These calculated values have been blurred a little, so none is exact

| Crystal | Case | Functional | Result |
|---|---|---|---|
| 3C-SiC | Ga_i diffusion, q = +3 | approximate r²SCAN | migration barrier for 3D diffusion 2.8 eV |
| bixbyite Y2O3 | C_i diffusion, q = -2 | approximate r²SCAN | ΔE_m ([0 1 0] direction) 1.86 eV |